Machine-learning estimates, not calculations

CuAu (101) on top of Re-ended ReB₂ (0001) by ML-estimated r2SCAN+rVV10 (remark: this method has passed no lab check, and failed one on pairs that react) → work of separation 3.7 J/m²